Estimated by a model fitted to DFT

crystal, functional, remark, work of separation [J/m²]
CuGaSe₂(110) (I-42d)/Na₂Se(110) (Fm-3m), ML-predicted r2SCAN+rVV10, -, 0.5
MoB₂(10-11) (R-3m)/Rb₂ZnCl₄(011) (Pnma), ML-predicted r2SCAN+rVV10, this method failed a lab check: work of separation, 0.7
Fm-3m Mg2Sn(111) on P42/mnm ZnF2(101), ML-predicted r2SCAN+rVV10, -, 1
Ti₈C₅(01-12) (R-3m)/TiS₂(0001) (P-3m1), ML-predicted r2SCAN+rVV10, this method failed a lab check: work of separation, 2
LaGa₂(0001) (P6/mmm)/BaAgP(0001) (P6₃/mmc), ML-predicted r2SCAN+rVV10, this method failed a lab check: work of separation, 1.1
WN(0001) (P-6m2)/MgPdF₆(0001) (R-3), ML-predicted r2SCAN+rVV10, this method failed a lab check: work of separation, 4.7
CuAu₃(111) (Pm-3m)/AlF₃(10-11) (R-3c), ML-predicted r2SCAN+rVV10, this method failed a lab check: work of separation, 0.3
IrGe₄(0001) (P3₁21)/NiSb(10-10) (P6₃/mmc), ML-predicted r2SCAN+rVV10, -, 1.7
I4/mmm Sr4As2O(001) on Fd-3m MgIn2S4(100), ML-predicted r2SCAN+rVV10, -, 0.9
SrAg₅(10-10) (P6/mmm)/ScAl₃(100) (Pm-3m), ML-predicted r2SCAN+rVV10, -, 2
Be(0001) on YVO4(110) (zircon structure), ML-predicted r2SCAN+rVV10, this method failed a lab check: a work of adhesion's change between two substrates, 1
TbTe(100) (Fm-3m)/LaCu₂(0001) (P6/mmm), ML-predicted r2SCAN+rVV10, -, 1.4
Pmn21 WTe2(001) on Pn-3m Cu2O(111), ML-predicted r2SCAN+rVV10, this method failed a lab check: work of separation, 0.5
Co₂B(101) (I4/mcm)/PtTe(0001) (R-3m), ML-predicted r2SCAN+rVV10, -, 1.7
TaN(11-20) (P-6m2)/K(111) (Im-3m), ML-predicted r2SCAN+rVV10, -, 1.2
Pb(001) coating on B-terminated ReB₂(0001), ML-predicted r2SCAN+rVV10, "this method has passed no lab check, and failed one on pairs that react", 0.9
Re(0001) (P6₃/mmc)/B₁₃C₂(01-15) (R-3m), ML-predicted r2SCAN+rVV10, -, 4.7
Cu₂CdGeSe₄(001) (I-42m)/BaMg₂Sb₂(0001) (P-3m1), ML-predicted r2SCAN+rVV10, -, 0.7
Ir₄Si₅(001) (P2₁/m)/SrGa₄(112) (I4/mmm), ML-predicted r2SCAN+rVV10, -, 2.3
MgAg(110) (Pm-3m)/LaTe(100) (Fm-3m), ML-predicted r2SCAN+rVV10, -, 1.1
ZrS₂(0001) (P-3m1)/CsO(010) (Immm), ML-predicted r2SCAN+rVV10, -, 0.5
I4/mcm W2B(001) on Pm-3m Ba3SnO(110), ML-predicted r2SCAN+rVV10, -, 1.2
MnAs(10-11) (P6₃/mmc)/LaCu₂(10-11) (P6/mmm), ML-predicted r2SCAN+rVV10, -, 2.3
Cu₃Al(100) (Pmmn)/LaPd₃(111) (Pm-3m), ML-predicted r2SCAN+rVV10, -, 2.8